At the ML model of a learned potential level, non-crystalline Si₀.₆₇Sr₀.₂Y₀.₁₃O₁.₇₃₅ shows a ρ_mass of 3.1 g cm⁻³.
At the ML model of a learned potential level, non-crystalline As₁₇Ga₄₄S₁₀Se₂₉ shows a ρ_mass of 4.5 g cm⁻³.
According to an ML model of a learned potential, amorphous Si71Mg22Al7 oxide has a ρ_mass of 2.4 g cm⁻³.
At the ML model of a learned potential level, non-crystalline Ga₁₃Ge₂₇S₂₈Te₃₂ shows a ρ_mass of 4.5 g cm⁻³.
At the ML model of a learned potential level, non-crystalline As₆₃Si₃₇ shows a ρ_mass of 4.0 g cm⁻³.
At the ML model of a learned potential level, non-crystalline SiTiMgOxNy (Si:Ti:Mg = 83:11:6, O:N = 64:36) shows a ρ_mass of 2.7 g cm⁻³.
At the ML model of a learned potential level, non-crystalline As₁₆S₆₁Sb₁₃Se₁₀ shows a ρ_mass of 3.4 g cm⁻³.
According to an ML model of a learned potential, non-crystalline As₂₅Se₁₈Te₅₇ has a ρ_mass of 5.3 g cm⁻³.
At the ML model of a learned potential level, amorphous Ge58Sb8Se24Te10 shows a ρ_mass of 5.0 g cm⁻³.
At the ML model of a learned potential level, amorphous Si94Gd6 oxide shows a ρ_mass of 2.4 g cm⁻³.
According to an ML model of a learned potential, non-crystalline SiSrOxNy (Si:Sr = 83:17, O:N = 60:40) has a ρ_mass of 3.0 g cm⁻³.
At the ML model of a learned potential level, non-crystalline Ga₂₄Ge₂₁Se₃₄Te₂₁ shows a ρ_mass of 4.9 g cm⁻³.
According to an ML model of a learned potential, non-crystalline SiMgOxNy (Si:Mg = 76:24, O:N = 82:18) has a ρ_mass of 2.5 g cm⁻³.
According to an ML model of a learned potential, non-crystalline TiSiLaOxNy (Ti:Si:La = 51:40:9, O:N = 63:37) has a ρ_mass of 4.0 g cm⁻³.
According to an ML model of a learned potential, non-crystalline As₂₃Ga₁₉Ge₃₂Se₃Te₂₃ has a ρ_mass of 5.1 g cm⁻³.
According to an ML model of a learned potential, non-crystalline Si₀.₅₆Al₀.₃₄Ti₀.₁O₁.₈₃ has a ρ_mass of 2.4 g cm⁻³.
According to an ML model of a learned potential, non-crystalline As₁₃S₅Se₅₀Te₃₂ has a ρ_mass of 4.7 g cm⁻³.
According to an ML model of a learned potential, non-crystalline Ga₁₆Ge₁₇Sb₆₂Se₅ has a ρ_mass of 5.6 g cm⁻³.
At the ML model of a learned potential level, non-crystalline As₃₁Sb₁₂Se₉Si₂₂Te₂₆ shows a ρ_mass of 4.6 g cm⁻³.
At the ML model of a learned potential level, amorphous As54Al46 oxynitride with 30% N shows a ρ_mass of 3.7 g cm⁻³.
At the ML model of a learned potential level, amorphous As38Ga18Si5Se29S10 shows a ρ_mass of 4.2 g cm⁻³.
At the ML model of a learned potential level, non-crystalline Ga₄S₅₆Se₁₇Si₂₃ shows a ρ_mass of 2.2 g cm⁻³.
At the ML model of a learned potential level, non-crystalline YOxNy (O:N = 88:12) shows a ρ_mass of 4.8 g cm⁻³.
At the ML model of a learned potential level, non-crystalline As₄₈S₁₇Se₃₁Si₄ shows a ρ_mass of 3.8 g cm⁻³.